Surrogate-model predictions

Fm-3m KCl(100) on Fm-3m Rb2SnCl6(100); surrogate r²SCAN+rVV10; work of separation 0.15 J/m²